Surrogate-model predictions

1. monoclinic hafnium oxide, Ti dopant on a Hf site paired with a Na dopant on a Hf site: ML-estimated DFT-HSE06 binding energy (positive if they attract) (Na_Hf(0) + Ti_Hf(0) → Na_Hf–Ti_Hf(0)) 0.48 eV